Output of a DFT surrogate

When the Fe(110)–ML WSSe (S side down) interface is calculated with ML-r2SCAN+rVV10 with HSE06 band edges (remark: this method failed a lab check), the electron barrier is 0.64 eV.

We ran ML-r2SCAN+rVV10 with HSE06 band edges on the Ga(010)–ML MoSSe (Se side down) interface (remark: this method failed a lab check) and found that its electron barrier is 0.92 eV.

We ran ML-r2SCAN+rVV10 with HSE06 band edges on the Zn(0001)–ML SnO interface (remark: this method failed a lab check) and found that its electron barrier is 1.63 eV.

We ran ML-r2SCAN+rVV10 with HSE06 band edges on the NiSi2(111)–ML WS2 interface (remark: this method failed a lab check) and found that its electron barrier is 0.75 eV.